Estimated by a model fitted to DFT

Calculations on the Bi2O3(−101) (bismite structure)/Au(001) interface with ML-predicted r²SCAN+rVV10 (remark: this method failed a lab check: a work of adhesion's change between two substrates) yield a work of separation of 0.81 J/m².

Calculations on a hexagonal Ti5Si3(10-10)/cubic La(100) stack with ML-predicted r²SCAN+rVV10 yield a work of separation of 2.7 J/m².

With ML-predicted r²SCAN+rVV10, we obtain for a B2 YAg(110)/hexagonal CdSe(11-20) stack (remark: this method failed a lab check: work of separation) a work of separation of 1.71 J/m².

Calculations on a Ruddlesden-Popper Ca3Ti2O7(100)/cubic NaCl(100) stack with ML-predicted r²SCAN+rVV10 yield a work of separation of 0.97 J/m².

Calculations on R-3 ZnSnF6(11-20) on C2/c SnNb2O6(001) with ML-predicted r²SCAN+rVV10 yield a work of separation of 0.82 J/m².

Calculations on a hexagonal Nd(0001)/trigonal Ta2C(0001) stack with ML-predicted r²SCAN+rVV10 yield a work of separation of 3.17 J/m².

With ML-predicted r²SCAN+rVV10, we obtain for the TiSi(210) (FeB structure)/Co(0001) interface (remark: this method has passed no lab check, and failed one on pairs that react) a work of separation of 3.77 J/m².

With ML-predicted r²SCAN+rVV10, we obtain for a cubic Nb3Pt(110)/half-Heusler NbFeSb(110) stack (remark: this method failed a lab check: work of separation) a work of separation of 3.68 J/m².

With ML-predicted r²SCAN+rVV10, we obtain for a trigonal Sc2C(0001)/orthorhombic LaFeO3(110) stack (remark: this method failed a lab check: work of separation) a work of separation of 3.16 J/m².

With ML-predicted r²SCAN+rVV10, we obtain for a cubic ZrB12(111)/tetragonal MnIr(110) stack a work of separation of 4.85 J/m².

Calculations on an orthorhombic LaScO3(100)/cubic KBr(110) stack with ML-predicted r²SCAN+rVV10 yield a work of separation of 0.51 J/m².

With ML-predicted r²SCAN+rVV10, we obtain for the Sc2O3(110) (bixbyite structure)/Li(110) interface (remark: this method failed a lab check: a work of adhesion's change between two substrates) a work of separation of 1.22 J/m².

With ML-predicted r²SCAN+rVV10, we obtain for a cubic La(100)/tetragonal ZnGeP2(100) stack (remark: this method failed a lab check: work of separation) a work of separation of 3.26 J/m².

Calculations on P-3m1 TiSe2(0001) on P212121 BeO2H2(101) with ML-predicted r²SCAN+rVV10 (remark: this method failed a lab check: work of separation) yield a work of separation of 0.21 J/m².

With ML-predicted r²SCAN+rVV10, we obtain for a hexagonal PtSn(10-10)/body-centered tetragonal In(101) stack a work of separation of 1.45 J/m².

With ML-predicted r²SCAN+rVV10, we obtain for P6/mmm LaZn5(11-21) on R-3c AlF3(01-12) (remark: this method failed a lab check: work of separation) a work of separation of 0.77 J/m².

Calculations on a Heusler Co2FeGa(100)/trigonal Ti2O(01-11) stack with ML-predicted r²SCAN+rVV10 yield a work of separation of 3.78 J/m².

With ML-predicted r²SCAN+rVV10, we obtain for I-42d CdGeAs2(110) on I-42d AgInS2(110) a work of separation of 1.18 J/m².

With ML-predicted r²SCAN+rVV10, we obtain for Cmme Pb2OClF(010) on I4/mcm SrS2(112) a work of separation of 0.61 J/m².

With ML-predicted r²SCAN+rVV10, we obtain for a bcc Ta(110)/tetragonal Sr3Ti2O7(001) stack (remark: this method failed a lab check: work of separation) a work of separation of 1.88 J/m².

With ML-predicted r²SCAN+rVV10, we obtain for the Mo5Si3(101) (W5Si3 structure)/Ag(001) interface (remark: this method has passed no lab check, and failed one on pairs that react) a work of separation of 2.37 J/m².

Calculations on P4132 Ta3Al2C(100) on R-3m BaNiF6(10-10) with ML-predicted r²SCAN+rVV10 (remark: this method failed a lab check: work of separation) yield a work of separation of 4.02 J/m².

With ML-predicted r²SCAN+rVV10, we obtain for Cmcm ZrGe2(021) on Fm-3m Pt(110) a work of separation of 4.1 J/m².

Calculations on the C(001) (diamond structure)/In(101) interface with ML-predicted r²SCAN+rVV10 (remark: this method failed its lab check) yield a work of separation of 1.62 J/m².

With ML-predicted r²SCAN+rVV10, we obtain for Fm-3m Th(100) on P63mc InN(10-10) (remark: this method failed a lab check: work of separation) a work of separation of 2.89 J/m².

With ML-predicted r²SCAN+rVV10, we obtain for a rhombohedral MgCN2(01-12)/rhombohedral AgScO2(11-20) stack a work of separation of 1.12 J/m².

Calculations on a cubic BaO(100)/rhombohedral Ba2BiSbO6(10-14) stack with ML-predicted r²SCAN+rVV10 yield a work of separation of 0.58 J/m².

With ML-predicted r²SCAN+rVV10, we obtain for a cubic BeS(100)/trigonal La2O2S(0001) stack a work of separation of 1.75 J/m².

Calculations on a cubic PtAl(100)/hexagonal AuSn(10-11) stack with ML-predicted r²SCAN+rVV10 yield a work of separation of 1.86 J/m².

With ML-predicted r²SCAN+rVV10, we obtain for a hexagonal Cd(10-10)/C15 YPt2(110) stack a work of separation of 2.57 J/m².

With ML-predicted r²SCAN+rVV10, we obtain for the B-terminated VB2(0001) (aluminium diboride structure)/Ca(111) interface (remark: this method has passed no lab check, and failed one on pairs that react) a work of separation of 3.28 J/m².

Calculations on Na(110) on LaInO3(010) (orthorhombic perovskite structure) with ML-predicted r²SCAN+rVV10 (remark: this method failed a lab check: a work of adhesion's change between two substrates) yield a work of separation of 2.48 J/m².